Estimates from a network trained on simulations for known or invented materials (not calculations)

NaCuVF7 (C2/c) | ML-r2SCAN+U+rVV10 | hole effective mass: 14 m0
V6GaAs (Pm-3) | ML-r²SCAN | estimated band gap: 0.0 eV
Ge(001)/ScSe interface | ML-r2SCAN with HSE06 band edges (remark: this method failed a lab check) | n-type Schottky barrier height: 0.6 eV
TaC(100) contact to 1L BiOCl | ML-r2SCAN+rVV10 with HSE06 band edges (remark: this method failed a lab check) | n-type Schottky barrier height: -0.5 eV